Task: estimate the ML-HSE06+D3 result for CeIn2S4 (P4/nnc, No. 126).
Answer: estimated bandgap 2.16 eV